Surrogate-model predictions

{"compound": "BaSnO3(110)/Mg2Sn(110) interface", "method": "ML-r2SCAN+rVV10", "ideal work of separation (W_sep) [J/m^2]": 1.91}